Estimated by a model fitted to DFT

Calculations on I4/mmm TiH2(101) on Fd-3m PrPt2(100) with surrogate r²SCAN+rVV10 yield a work of separation of 2.5 J/m².

With surrogate r²SCAN+rVV10, we obtain for tetragonal NbP(103) on a tetragonal Cu2ZnGeS4(110) substrate (remark: this method failed a lab check: work of separation) a work of separation of 1 J/m².